KMnS2 (I-4m2) / ML-r²SCAN / modulus of elasticity in shear: 17.1 GPa